Compound	Theory	Remark	Estimated Tauc gap [eV]
amorphous Si₀.₄₆Na₀.₃₄P₀.₁₁Te₀.₀₉O₁.₅₅	ML-r2SCAN with HSE06's shift	a learned potential made the glass; this method failed a lab check	4.84